These calculated values have been blurred a little, so none is exact

ferroelectric orthorhombic HfO₂, yttrium–nitrogen defect pair (Y_Hf–N_O) | approximate HSE06 hybrid DFT | Eb (energy released on pairing) for EF at the CBM -0.82 eV